Surrogate-model predictions

At the surrogate HSE06 level, a W dopant on a Ga site next to a Nb dopant on a Ga site in hexagonal gallium nitride shows a pairing energy for (Nb_Ga-W_Ga)^{••} formed from Nb_Ga^{•} + W_Ga^{•} (energy cost of separating the pair) of 0.03 eV.